ML estimates for possibly hypothetical materials (not simulated directly)

Crystal; Space group; Functional; Direct absorption at 589 nm [per μm]
Ac16H16BLiO20; I-4; ML-r2SCAN+rVV10 shifted to the HSE06 gap; 0